Learned estimates of DFT results for possibly hypothetical materials (not first-principles results)

Crystal; Symmetry; Functional; Remark; Result
monolayer PtTe2 supported on Mo(110); -; ML-r²SCAN+rVV10 with HSE06 band edges; this method failed a lab check; Schottky barrier Φn 1.01 eV
CaNi3Ge2; P63/mmc; ML-r2SCAN; -; ρ(300 K) 12.0 μΩ-cm